{"compound": "HfNbGeC", "space_group": "P-3m1", "method": "ML-r2SCAN meta-GGA", "resistivity times mean free path along best axis [×10⁻¹⁶ Ω m²]": 13}
{"compound": "Ir6NiP4", "space_group": "P-6m2", "method": "ML-r2SCAN meta-GGA", "remark": "probably metallic, and in good metals electrons carry most of the heat", "minimum lattice thermal conductivity [W/(m K)]": 0.9}
{"compound": "LaLi2Cs13I6Cl10", "space_group": "P-1, No. 2", "method": "ML-r²SCAN shifted to the HSE06 gap+SOC", "birefringence at long wavelengths": 0.014}
{"compound": "BaNa9Mn2As2P3", "space_group": "R3m", "method": "ML-r2SCAN meta-GGA", "hydrostatic bulk modulus [GPa]": 30}
{"compound": "SnTiP2O8", "space_group": "C2/m, No. 12", "method": "ML-r²SCAN+SOC", "conduction spin splitting [meV]": 0}
{"compound": "ScSiO3", "space_group": "P-31m, No. 162", "system": "F replacing O", "method": "ML-HSE06 hybrid DFT", "remark": "further charges may be stable", "transition level below conduction band (0/-1) [eV]": 1.0}
{"compound": "LiBiCl4", "space_group": "Imma", "method": "ML-r²SCAN+SOC", "r2SCAN gap with the coupling [eV]": 2.6}
{"compound": "cesium hexabromotellurate", "space_group": "P21/c, No. 14", "method": "ML-r²SCAN+rVV10 and r²SCAN", "hole polaron binding [meV]": 82}
{"compound": "cubic pyrochlore cadmium niobate", "method": "ML-r2SCAN meta-GGA", "gap slope with pressure [meV/GPa]": 23}
{"compound": "zinc orthosilicate", "space_group": "Pnma, No. 62", "method": "ML-r²SCAN+U and HSE06", "highest polar longitudinal frequency [cm-1]": 1048}
{"compound": "Ga2Au4CuHo", "space_group": "R-3m, No. 166", "method": "ML-r2SCAN meta-GGA", "sunlight absorbed by an opaque piece [%]": 28}
{"compound": "face-centered cubic Al(110) on CsCl-type HoRh(110)", "method": "ML-r²SCAN+rVV10", "contact potential [eV]": 0.4}
{"compound": "orthorhombic Pd3S(001) on hexagonal Ru(10-11)", "method": "ML-r²SCAN+rVV10", "contact potential [eV]": -0.4}
{"compound": "Hf2ZnBaO6", "space_group": "I4mm, No. 107", "method": "ML-r2SCAN meta-GGA", "hole density of states mass [m_e]": 3.5}
{"compound": "HSeO3F", "space_group": "P212121, No. 19", "method": "ML-r²SCAN+rVV10", "gap slope with pressure [meV/GPa]": -22}
{"compound": "La5CsTe8", "space_group": "C2/m, No. 12", "method": "ML-HSE06 hybrid DFT", "predicted least direct gap [eV]": 1.9}